LaOI [P4/nmm, #129] | ML-r2SCAN+rVV10 shifted to the HSE06 gap | n(589 nm): 2.18
C₁₀H₁₁ClO₃ [Cc, #9] | ML-r2SCAN+rVV10 shifted to the HSE06 gap | n(589 nm): 1.76
SrBi₂Se₄ [R3̄m, #166] | ML-r2SCAN+rVV10 shifted to the HSE06 gap | n(589 nm): 4.03
Ba₃SeO₆ [C2/c, #15] | ML-r2SCAN shifted to the HSE06 gap | n(589 nm): 1.95
Na₃As [Fm3̄m, #225] | ML-r2SCAN+rVV10 shifted to the HSE06 gap | n(589 nm): 3.43
Li₄TaPO₆ [C2, #5] | ML-r2SCAN+U shifted to the HSE06 gap | n(589 nm): 1.99
C₆H₁₄ClSeO₃Zn [P1̄, #2] | ML-r2SCAN+rVV10 shifted to the HSE06 gap | n(589 nm): 1.67
AlCrO₃ [C2/c, #15] | ML-r2SCAN shifted to the HSE06 gap | n(589 nm): 1.92
Be7PSe6 [Pna21] | ML-r2SCAN shifted to the HSE06 gap | n(589 nm): 2.55
Na3In(IO3)6 [P-1] | ML-r2SCAN shifted to the HSE06 gap | n(589 nm): 2.01
KIn5Se8 [C2] | ML-r2SCAN+rVV10 shifted to the HSE06 gap | n(589 nm): 2.80
LiGaGe₂Si₅As₂ [P2₁/m, #11] | ML-r2SCAN+rVV10 shifted to the HSE06 gap | n(589 nm): 3.96
EuCr₂PbBr₂Cl₄ [P1̄, #2] | ML-r2SCAN+rVV10 shifted to the HSE06 gap | n(589 nm): 2.17
MgTl₄Zn₂F₁₀ [I4/mmm, #139] | ML-r2SCAN shifted to the HSE06 gap | n(589 nm): 1.88
K₂PuF₆ [Immm, #71] | ML-r2SCAN shifted to the HSE06 gap | n(589 nm): 1.49
Br₂LiRhH₆ [P3̄m1, #164] | ML-r2SCAN shifted to the HSE06 gap | n(589 nm): 1.97